# Estimates from a network trained on simulations for possibly hypothetical materials (not first-principles results)

Formula & Symmetry & System & Theory & E_f [eV] \\
\hline
AlSnB & P3m1 & neutral vacancy on the Al sublattice, Al-rich & ML-r2SCAN meta-GGA & 1.0 \\